Surrogate-model predictions for known or invented materials (not first-principles results):

ML-DFT (r2SCAN) run on Ba3 O9 Ru2 Y1 (space group P2_1) finished: electron effective mass along [001] = 10.0 m₀
ML-r2SCAN+rVV10 run on Ba3 Nb2 S8 (space group I422) finished: electron effective mass along [001] = 0.89 m₀
ML-r2SCAN+rVV10 run on BaInPO (space group Pmc21) finished: electron effective mass along [001] = 0.35 m₀
ML-DFT (r2SCAN) run on Al2 C2 Na3 O10 Sm1 (space group Cmc2_1) finished: electron effective mass along [001] = 0.61 m₀
ML-r2SCAN+rVV10 run on Cl6 K2 Rb1 Sb1 (space group R3) finished: electron effective mass along [001] = 2.17 m₀
ML-r2SCAN+U+rVV10 run on Li6 Ni1 O11 W1 (space group Pna2_1) finished: electron effective mass along [001] = 5.9 m₀
ML-DFT (r2SCAN) run on In5 La9 Se21 (space group R3) finished: electron effective mass along [001] = 1.26 m₀
ML-DFT (r2SCAN) run on NaGaO2 (space group R-3m) finished: electron effective mass along [001] = 0.38 m₀
ML-r2SCAN+rVV10 run on Na1 Np1 S1 Se2 (space group Cmcm) finished: electron effective mass along [001] = 3.8 m₀
ML-DFT (r2SCAN) run on Au2S (aurous sulfide) (space group P4_32_12) finished: electron effective mass along [001] = 0.35 m₀
ML-r2SCAN+rVV10 run on As1 Pb1 Rb1 (space group R3m) finished: electron effective mass along [001] = 0.48 m₀
ML-DFT (r2SCAN) run on Fe1 Rb3 Sn4 (space group Pmmn) finished: electron effective mass along [001] = 1.08 m₀